Estimates for ideal, clean interfaces

At the estimated r²SCAN+rVV10 level, R-3m LiPb(01-12) on Pnma TiSi(001) shows a work of separation of 1.36 J/m^2.
According to estimated r²SCAN+rVV10, I41/amd Sn(100) on P6/mmm ScB2(10-11) has a work of separation of 1.86 J/m^2.
At the estimated r²SCAN+rVV10 level, Pnma Ir3Si4(100) on P-4m2 AlInP2(100) [zincblende (110)] (remark: this method failed a lab check: work of separation) shows a work of separation of 1.85 J/m^2.
At the estimated r²SCAN+rVV10 level, a film of Mo(111) (Im-3m) on CdSe(0001)A (P6_3mc) (remark: this method failed a lab check: work of separation) shows a work of separation of 2.32 J/m^2.
According to estimated r²SCAN+rVV10, Fm-3m SrS(100) on I-42d CuInTe2(110) has a work of separation of 0.42 J/m^2.
According to estimated r²SCAN+rVV10, a film of MnSb(10-11) (P6_3/mmc) on CrB(010) (Cmcm) has a work of separation of 3.4 J/m^2.
At the estimated r²SCAN+rVV10 level, Ce(001) on Si3N4(10−10) (α-silicon nitride structure) (remark: this method failed its lab check) shows a work of separation of 3.2 J/m^2.
According to estimated r²SCAN+rVV10, a film of PtSn2(110) (Fm-3m) on MgSe2(110) (Pa-3) (remark: this method failed a lab check: work of separation) has a work of separation of 0.92 J/m^2.
According to estimated r²SCAN+rVV10, a film of GdNbO4(010) (C2/c) on SrZn2P2(0001) (P-3m1) has a work of separation of 0.75 J/m^2.
At the estimated r²SCAN+rVV10 level, Ce(001) on top of B-terminated ReB2(0001) (rhenium diboride structure) (remark: this method has passed no lab check, and failed one on pairs that react) shows a work of separation of 3.79 J/m^2.
According to estimated r²SCAN+rVV10, a film of NbB(010) (Cmcm) on MgTa2O6(100) (P4_2/mnm) (remark: this method failed a lab check: work of separation) has a work of separation of 2.06 J/m^2.
According to estimated r²SCAN+rVV10, a film of LiPd(0001) (P-6m2) on Pd3Sn(111) (Pm-3m) has a work of separation of 2.85 J/m^2.
At the estimated r²SCAN+rVV10 level, Pm-3m Sr3BiN(110) on P-4m2 CdZnTe2(112) [zincblende (110)] shows a work of separation of 0.7 J/m^2.
At the estimated r²SCAN+rVV10 level, P6/mmm NbAu2(10-10) on P63/mmc MoTe2(0001) (remark: this method failed a lab check: work of separation) shows a work of separation of 1.42 J/m^2.
According to estimated r²SCAN+rVV10, Pnma PdSi(011) on P6/mmm YbSi2(11-20) has a work of separation of 1.87 J/m^2.
At the estimated r²SCAN+rVV10 level, a film of FeRh(110) (Pm-3m) on TaO2(110) (P4_2/mnm) shows a work of separation of 1.82 J/m^2.
At the estimated r²SCAN+rVV10 level, Pt(001) on top of N-terminated Ta2N(11−21) (ε-Fe2N structure) (remark: this method has passed no lab check, and failed one on pairs that react) shows a work of separation of 3.3 J/m^2.
According to estimated r²SCAN+rVV10, a film of TaMoN(001) (P4/nmm) on LaRu2(100) (Fd-3m) has a work of separation of 2.11 J/m^2.
According to estimated r²SCAN+rVV10, Fd-3m Ge(100) on R-3m NaScO2(10-14) has a work of separation of 0.64 J/m^2.
According to estimated r²SCAN+rVV10, a film of YbSi2(11-20) (P6/mmm) on Tc(10-10) (P6_3/mmc) has a work of separation of 3.57 J/m^2.
At the estimated r²SCAN+rVV10 level, a film of LiZn(111) (Fd-3m) on Li(110) (Im-3m) shows a work of separation of 1.09 J/m^2.
At the estimated r²SCAN+rVV10 level, I4/m Zr5Te4(100) on Fd-3m LaRu2(110) shows a work of separation of 1.78 J/m^2.
According to estimated r²SCAN+rVV10, F-43m TaRuSb(110) on P-1 In4Sn3O12(001) has a work of separation of 2.38 J/m^2.
According to estimated r²SCAN+rVV10, a film of AlTi4N3(0001) (P6_3/mmc) on Ti2AlC(0001) (P6_3/mmc) has a work of separation of 4.9 J/m^2.